Task: estimate the ML-r²SCAN+rVV10 result for Pm-3m HoRh(111) on Pnma CoB(110) (remark: this method failed a lab check).
Answer: work of separation 4.1 J/m²

Q: What does ML-r²SCAN+rVV10 give for the IrO₂(110)/tetragonal ZrO₂(001) interface (remark: this method failed a lab check)?
A: The work of separation is 2.0 J/m².